Output of a DFT surrogate:

Calculations on HfTaTiOx glass (Hf:Ta:Ti = 64:25:11) with ML-r²SCAN+rVV10 (remark: a learned potential made the glass) yield a ΔEf of -3.5 eV/atom.
With ML-r²SCAN+rVV10, we obtain for glassy Co–Si (67 at.% Co and 33 at.% Si, 2.569 g/cm3) (remark: a learned potential made the glass) a ΔEf of 0.0 eV/atom.
With ML-r²SCAN+rVV10, we obtain for aluminum lanthanum oxide glass (Al0.75La0.25O1.5) (remark: a learned potential made the glass) a ΔEf of -3.4 eV/atom.
With ML-r²SCAN+rVV10, we obtain for amorphous La73Ta21Al6 oxide (remark: a learned potential made the glass) a ΔEf of -3.6 eV/atom.
Calculations on Zr-Mg-Ge-O-N glass (cation ratio Zr:Mg:Ge = 65:31:4, N/(N+O) = 0.38) with ML-r²SCAN+rVV10 (remark: a learned potential made the glass) yield a ΔEf of -2.6 eV/atom.
Calculations on SiNaOx glass (Si:Na = 62:38) with ML-r²SCAN+rVV10 (remark: a learned potential made the glass) yield a ΔEf of -2.8 eV/atom.
With ML-r2SCAN, we obtain for amorphous Ni61Nb18Sc21 (remark: a learned potential made the glass) a ΔEf of -0.2 eV/atom.
Calculations on amorphous Sn46Zn43Ga11 oxide with ML-r²SCAN+rVV10 (remark: a learned potential made the glass) yield a ΔEf of -1.7 eV/atom.
With ML-r²SCAN+rVV10, we obtain for Ge–Te–Se glass (31 at.% Ge, 55 at.% Te and 14 at.% Se) (remark: a learned potential made the glass) a ΔEf of 0.0 eV/atom.
With ML-r²SCAN+rVV10, we obtain for Al-La-O-N glass (cation ratio Al:La = 60:40, N/(N+O) = 0.32) (remark: a learned potential made the glass) a ΔEf of -2.8 eV/atom.
Calculations on Mo–Si glass (43 at.% Mo and 57 at.% Si, 2.505 g/cm3) with ML-r²SCAN+rVV10 (remark: a learned potential made the glass) yield a ΔEf of 0.0 eV/atom.
With ML-r²SCAN+rVV10, we obtain for TeZrSrLiOx glass (Te:Zr:Sr:Li = 50:31:15:4) (remark: a learned potential made the glass) a ΔEf of -2.2 eV/atom.
Calculations on Si-B-Y-O-N glass (cation ratio Si:B:Y = 61:21:18, N/(N+O) = 0.54) with ML-r²SCAN+rVV10 (remark: a learned potential made the glass) yield a ΔEf of -2.0 eV/atom.
With ML-r2SCAN, we obtain for glassy Ti–Zr (85 at.% Ti and 15 at.% Zr) (remark: a learned potential made the glass) a ΔEf of 0.1 eV/atom.
Calculations on TiLaTaOx glass (Ti:La:Ta = 46:44:10) with ML-r²SCAN+rVV10 (remark: a learned potential made the glass) yield a ΔEf of -3.6 eV/atom.
Calculations on amorphous Ge65Ti35 oxide with ML-r²SCAN+rVV10 (remark: a learned potential made the glass) yield a ΔEf of -2.3 eV/atom.
Calculations on In-Zn-Sn-O glass (cation ratio In:Zn:Sn = 64:23:13) with ML-r²SCAN+rVV10 (remark: a learned potential made the glass) yield a ΔEf of -1.7 eV/atom.
Calculations on amorphous Bi52Pb48 oxide with ML-r²SCAN+rVV10 (remark: a learned potential made the glass) yield a ΔEf of -1.2 eV/atom.
With ML-r²SCAN+rVV10, we obtain for Al-B-O-N glass (cation ratio Al:B = 57:43, N/(N+O) = 0.18) (remark: a learned potential made the glass) a ΔEf of -2.6 eV/atom.
Calculations on amorphous Ni82N11Ti7 with ML-r2SCAN (remark: a learned potential made the glass) yield a ΔEf of 0.0 eV/atom.
Calculations on Ge–Si–Se–S glass (24 at.% Ge, 4 at.% Si, 11 at.% Se and 61 at.% S) with ML-r²SCAN+rVV10 (remark: a learned potential made the glass) yield a ΔEf of -0.3 eV/atom.
Calculations on InSnMgOx glass (In:Sn:Mg = 45:43:12) with ML-r²SCAN+rVV10 (remark: a learned potential made the glass) yield a ΔEf of -1.9 eV/atom.
Calculations on amorphous Si71Al23Co6 oxide with ML-r²SCAN+rVV10 (remark: a learned potential made the glass) yield a ΔEf of -3.0 eV/atom.
Calculations on amorphous Ta68Ti32 oxide with ML-r²SCAN+rVV10 (remark: a learned potential made the glass) yield a ΔEf of -3.1 eV/atom.